Values estimated by a neural network for real and hypothetical materials (not first-principles results):

With ML-r2SCAN+rVV10, we obtain for a film of Tl(0001) on ZnF$_{2}$(100) (rutile type) (remark: this method failed a lab check) an interface separation energy of 0.33 J m-2.